Surrogate-model predictions for real and hypothetical materials (not simulated directly).

platinum diselenide (0001) on top of aluminum nitride (11$\bar{2}$0), coincidence cell 3 / ML-r2SCAN+rVV10 with HSE06 band edges (remark: this method failed a lab check) / electron injection barrier: 3.78 eV
R-3m Pt3Te4(0001) on R-3m RbErO2(0001) / ML-r2SCAN+rVV10 with HSE06 band edges (remark: this method failed a lab check; 4f levels left out) / electron injection barrier: 4.41 eV
P6/mmm ThNi2(10-10) on F-43m CdTe(110) / ML-r2SCAN+rVV10 with HSE06 band edges (remark: this method failed a lab check) / electron injection barrier: 0.10 eV
tantalum(100) on top of indium arsenide (100) / ML-r2SCAN+rVV10 with HSE06 band edges (remark: this method failed a lab check) / electron injection barrier: -0.18 eV
B$_{13}$C$_{2}$(0001) on top of ditellurium pentoxide (001) / ML-r2SCAN+rVV10 with HSE06 band edges (remark: this method failed a lab check) / electron injection barrier: 0.75 eV
I4/mcm Ta2Ni(110) on Pnma Sr2Sn(100) / ML-r2SCAN+rVV10 with HSE06 band edges (remark: this method failed a lab check) / electron injection barrier: 0.05 eV
P63/mmc Cd(0001) on R-3m KNdTe2(0001) / ML-r2SCAN+rVV10 with HSE06 band edges (remark: this method failed a lab check; 4f levels left out) / electron injection barrier: 1.53 eV
tantalum carbide (100) on top of boron arsenide (110) / ML-r2SCAN+rVV10 with HSE06 band edges (remark: this method failed a lab check) / electron injection barrier: 1.50 eV
Fm-3m ZrC(100) on F-43m AlP(100) / ML-r2SCAN+rVV10 with HSE06 band edges (remark: this method failed a lab check) / electron injection barrier: 1.22 eV
FeCo(110) on top of cubic germanium telluride (100) / ML-r2SCAN+rVV10 with HSE06 band edges (remark: this method failed a lab check) / electron injection barrier: 0.31 eV
R-3m PtCoO2(01-12) on Pm-3m CsPbBr3(100) / ML-r2SCAN+rVV10 with HSE06 band edges (remark: this method failed a lab check) / electron injection barrier: 0.61 eV
molybdenum monoboride (001) on top of gallium antimonide (110) / ML-r2SCAN+rVV10 with HSE06 band edges (remark: this method failed a lab check) / electron injection barrier: 0.23 eV
Pm-3m CuAu3(110) on Fd-3m C(100), fit 3 / ML-r2SCAN+rVV10 with HSE06 band edges (remark: this method failed a lab check) / electron injection barrier: 4.35 eV
Fm-3m CoSi2(110) on I-42d MgGeP2(110) / ML-r2SCAN+rVV10 with HSE06 band edges (remark: this method failed a lab check) / electron injection barrier: 0.82 eV
FeNi$_{3}$(111) on top of SrCaSn(100) / ML-r2SCAN+rVV10 with HSE06 band edges (remark: this method failed a lab check) / electron injection barrier: 0.22 eV
tantalum nitride (10$\bar{1}$0) [P$\bar{6}$m2] on top of lead sulfide (100) / ML-r2SCAN+rVV10 with HSE06 band edges (remark: this method failed a lab check) / electron injection barrier: 0.54 eV